Machine-learning estimates, not calculations

{"formula": "orthorhombic InS(100) deposited on tetragonal Cu2CdSnS4(001)", "xc": "ML-r2SCAN+rVV10", "ideal work of separation (W_sep) [J/m^2]": 0.28}
{"formula": "Ni(001) on CeO2(111) (fluorite structure)", "xc": "ML-r2SCAN+rVV10", "remark": "this method failed a lab check: a work of adhesion's change between two substrates", "separation work [J/m^2]": 2.04}
{"formula": "cubic LaZn(100) deposited on orthorhombic Sr3Sn2O7(100)", "xc": "ML-r2SCAN+rVV10", "remark": "this method failed a lab check: work of separation", "ideal work of separation (W_sep) [J/m^2]": 1.31}
{"formula": "tetragonal NbTe4(100) deposited on cubic ZrN(100)", "xc": "ML-r2SCAN+rVV10", "ideal work of separation (W_sep) [J/m^2]": 1.1}
{"formula": "α-Al(111) deposited on hexagonal Dy(10-10)", "xc": "ML-r2SCAN+rVV10", "ideal work of separation (W_sep) [J/m^2]": 2.33}
{"formula": "zinc-blende ZnTe(110) deposited on orthorhombic RbO(011)", "xc": "ML-r2SCAN+rVV10", "ideal work of separation (W_sep) [J/m^2]": 0.2}
{"formula": "hexagonal NiAs(10-10) deposited on orthorhombic K2PtS2(011)", "xc": "ML-r2SCAN+rVV10", "remark": "this method failed a lab check: work of separation", "ideal work of separation (W_sep) [J/m^2]": 0.44}
{"formula": "hexagonal ScTe(10-11) deposited on fcc Rh(111)", "xc": "ML-r2SCAN+rVV10", "ideal work of separation (W_sep) [J/m^2]": 3.6}
{"formula": "tetragonal Cr5B3(101) deposited on cubic ZnS(100)", "xc": "ML-r2SCAN+rVV10", "remark": "this method failed a lab check: work of separation", "ideal work of separation (W_sep) [J/m^2]": 2.7}
{"formula": "Pd(001)/Ta2C(0001)", "xc": "ML-r2SCAN+rVV10", "remark": "this method has passed no lab check, and failed one on pairs that react", "separation work [J/m^2]": 5.87}
{"formula": "hexagonal Ti2InN(0001) deposited on fcc Pt(111)", "xc": "ML-r2SCAN+rVV10", "ideal work of separation (W_sep) [J/m^2]": 6.2}
{"formula": "Cr(110)/GaN(11−20)", "xc": "ML-r2SCAN+rVV10", "remark": "this method failed its lab check", "separation work [J/m^2]": 2.93}
{"formula": "tetragonal Sn(110) deposited on monoclinic HfS3(001)", "xc": "ML-r2SCAN+rVV10", "remark": "this method failed a lab check: work of separation", "ideal work of separation (W_sep) [J/m^2]": 0.41}
{"formula": "Fm-3m Ac(100) on Cmmm Nb5B6(010)", "xc": "ML-r2SCAN+rVV10", "ideal work of separation (W_sep) [J/m^2]": 2.43}
{"formula": "tetragonal Y2BiO2(103) deposited on rhombohedral CuGaO2(01-12)", "xc": "ML-r2SCAN+rVV10", "remark": "this method failed a lab check: work of separation", "ideal work of separation (W_sep) [J/m^2]": 1.06}
{"formula": "NaCl-type NdTe(100) deposited on hexagonal Ti2GaC(10-10)", "xc": "ML-r2SCAN+rVV10", "ideal work of separation (W_sep) [J/m^2]": 1.29}